Machine-learning estimates for materials that may not exist (not first-principles results).

## Ag2Zn2ThSiO4(PO4)2 (C2/c), (110) surface
ML-DFT-r2SCAN results
surface formation energy: 0.71 J/m²